ML-r2SCAN meta-GGA gives KSiBi4HO10 (space group Cmce) (remark: without LO-TO splitting) a highest Γ-point phonon frequency of 2824 cm⁻¹.
ML-r2SCAN+rVV10 with HSE06 band edges gives a film of Nb(110) on YF3(010) an electron barrier height of 3.25 eV.
ML-r2SCAN meta-GGA predicts that CdSe(0001) covered by Pd2Si has an interfacial energy per unit area (γ_int) of 0.99 J m-2.
ML-r2SCAN meta-GGA predicts that Ga7Zn5Ba (space group Imm2) has a predicted band gap of 0.00 eV.